Machine-learning estimates, not calculations

compound & theory & remark & work of separation [J/m2] \\
\hline
film of cubic La(111) on orthorhombic Na2PtO2(001) & ML-estimated r2SCAN+rVV10 & this method failed a lab check: work of separation & 1.23 \\
film of tetragonal MgSiAs2(001) on cubic ZnGa2O4(100) & ML-estimated r2SCAN+rVV10 & - & 2.94 \\
P-31m Ta2N(10-10) on R-3m RbDyS2(10-14) & ML-estimated r2SCAN+rVV10 & this method failed a lab check: work of separation & 1.65 \\
Mg(0001)/Ni2Si(210) stack & ML-estimated r2SCAN+rVV10 & this method has passed no lab check, and failed one on pairs that react & 2.38 \\
Pb(001) on MgSiN2(100) (β-NaFeO2 structure) & ML-estimated r2SCAN+rVV10 & this method failed its lab check & 0.86 \\
film of hexagonal Nb3S4(10-10) on cubic CoSi2(111) & ML-estimated r2SCAN+rVV10 & - & 1.91 \\
Fm-3m YP(100) on P63/mmc PtSb(10-10) & ML-estimated r2SCAN+rVV10 & - & 0.7 \\
film of tetragonal Zr2Si(211) on hexagonal Mo2GaC(0001) & ML-estimated r2SCAN+rVV10 & - & 4.7 \\
film of monoclinic Ni3Sn4(001) on cubic CsF(100) & ML-estimated r2SCAN+rVV10 & this method failed a lab check: work of separation & 0.29 \\
film of trigonal Ag2F(01-11) on cubic CuCl(110) & ML-estimated r2SCAN+rVV10 & this method failed a lab check: work of separation & 0.66 \\
I4/mmm Pt2Si(101) on I4/mmm TiAl3(101) & ML-estimated r2SCAN+rVV10 & - & 3.45 \\
film of B2 TiRe(111) on hexagonal LaGa2(0001) & ML-estimated r2SCAN+rVV10 & - & 4.77 \\
Im-3m Na(111) on Cmcm CrB(010) & ML-estimated r2SCAN+rVV10 & - & 1.42 \\
Cmcm SrSn(010) on Pm-3m AuZn(110) & ML-estimated r2SCAN+rVV10 & - & 1.39 \\
I4/mcm Ta2B(101) on I41/amd WB(001) & ML-estimated r2SCAN+rVV10 & - & 4.91 \\
Pm-3m VRh3(110) on Cc Cu2SiS3(010) & ML-estimated r2SCAN+rVV10 & this method failed a lab check: work of separation & 3.07 \\
film of orthorhombic ScSi(001) on cubic AlSb(110) & ML-estimated r2SCAN+rVV10 & this method failed a lab check: work of separation & 1.23 \\
Fm-3m NdSe(100) on I4/mmm TiGa3(112) & ML-estimated r2SCAN+rVV10 & - & 1.53 \\
C2/c Cu6Sn5(110) on R-3m Sb(01-15) & ML-estimated r2SCAN+rVV10 & - & 1.01 \\
Pm-3m RbGeI3(100) on F-43m CuI(100) & ML-estimated r2SCAN+rVV10 & - & 0.25 \\
film of fcc Ac(100) on tetragonal SrS2(112) & ML-estimated r2SCAN+rVV10 & this method failed a lab check: work of separation & 2.8 \\
film of tetragonal Ti2N(111) on orthorhombic Ag2SiO3(001) & ML-estimated r2SCAN+rVV10 & this method failed a lab check: work of separation & 3.44 \\
film of hexagonal Be(10-11) on hexagonal Ti(10-11) & ML-estimated r2SCAN+rVV10 & - & 3.96 \\
Pa-3 PtAs2(100) on Pnma ThS2(100) & ML-estimated r2SCAN+rVV10 & - & 0.85 \\